Sr3Mn2O7 (I4/mmm, no. 139) by ML-r2SCAN+U -> vibrational contribution to the free energy at 100 K 58.9 meV per atom
SrP2C2 (I4/mcm, no. 140) by ML-r2SCAN -> vibrational contribution to the free energy at 100 K 69.1 meV per atom
NiSbO5 (C2/c, no. 15) by ML-r2SCAN+U -> vibrational contribution to the free energy at 100 K 73.2 meV per atom
RbCu(HCrO3)2 (Cmc21, no. 36) by ML-r2SCAN+U -> vibrational contribution to the free energy at 100 K 100.7 meV per atom
Mn5GePbO11 (P-1, no. 2) by ML-r2SCAN+U -> vibrational contribution to the free energy at 100 K 64.8 meV per atom
Ba2GdAsO6 (P21/c, no. 14) by ML-r2SCAN -> vibrational contribution to the free energy at 100 K 53.4 meV per atom
La3InGe (Pm-3m, no. 221) by ML-r2SCAN -> vibrational contribution to the free energy at 100 K 6.1 meV per atom
Na2CuOsO6 (R3) by ML-r2SCAN+U -> vibrational contribution to the free energy at 100 K 59.9 meV per atom
Ag4GeBi10 (P4122) by ML-r2SCAN -> vibrational contribution to the free energy at 100 K -0.8 meV per atom
CuTa2F12 (P-1, no. 2) by ML-r2SCAN+rVV10 -> vibrational contribution to the free energy at 100 K 51.5 meV per atom
Li2SnTeO6 (Pnn2, no. 34) by ML-r2SCAN -> vibrational contribution to the free energy at 100 K 71.7 meV per atom
MgInAlTe2Se2 (P1, no. 1) by ML-r2SCAN+rVV10 -> vibrational contribution to the free energy at 100 K 23.0 meV per atom